ML-r2SCAN gives K4UO5 (I4/m) a static εr of 10.